Surrogate-model predictions

formula, space group, case, theory, remark, result
wurtzite AlN, -, Y on Al's site next to interstitial O, surrogate HSE06, -, binding energy (positive if they attract) (Fermi level at the valence band's top) 0.47 eV
"In0.5Ga0.5As, with In and Ga in alternate (001) planes (the real alloy is mostly random)", -, nearest-neighbour pair of a single Te atom replacing As and Ag at a site normally held by In, surrogate HSE06, -, neutral-state association energy 1.02 eV
HfO2, Pca21, silicon replacing an oxygen atom next to strontium on the hafnium site, estimated HSE06, shallow levels aren't counted, (-2/-3) level measured from the valence band maximum 3.94 eV
beta-Ga2O3, C2/m, Ni at an interstitial site as a nearest neighbour of F substituting for O, ML-predicted HSE06, -, binding energy of the complex formed via F_O(+1) + Ni_i(+2) → F_O–Ni_i(+3) -0.88 eV
wurtzite GaN, -, nearest-neighbour configuration of Al substituting for Ga and the Hf_Ga substitutional defect, ML-estimated HSE06, -, binding energy of the complex formed via Al_Ga(0) + Hf_Ga(+1) → Al_Ga–Hf_Ga(+1) 0.02 eV
monoclinic ZrO2, -, C_O-Sb_Zr complex, ML-predicted HSE06, shallow levels aren't counted, thermodynamic charge transition level (+3/-1) from the valence band 2.78 eV
anatase TiO2, I41/amd, Al in place of one Ti atom paired with Cl replacing an O atom, ML-predicted HSE06, shallow levels aren't counted, transition level above valence band (+7/+6) 0.38 eV
SnO2, P42/mnm, "+1 state of Sb in interstitial configuration, rutile", estimated r2SCAN, -, migration barrier 0.69 eV
bixbyite Sc2O3, -, vacancy-assisted As on O sites (with V_O) [-1], ML-estimated r2SCAN, -, migration barrier 3.17 eV
diamond-cubic Ge, Fd-3m, complex of Cr at an interstitial site and the P_Ge substitutional defect at nearest-neighbour separation, surrogate HSE06, shallow levels aren't counted, transition level below conduction band (+2/+1) 0.49 eV
"SiGe, ordered as zinc blende (the real alloy is random)", -, Pt_Ge-O_i complex, estimated HSE06, -, binding energy (positive if they attract) (between neutral defects) 0.58 eV
"hafnon, HfSiO4", -, substitutional Ta on the Hf site and Sn on the Si sublattice on neighbouring sites, ML-predicted HSE06, -, binding energy (positive if they attract) (Sn_Si(0) + Ta_Hf(+1) → Sn_Si–Ta_Hf(+1)) 0.15 eV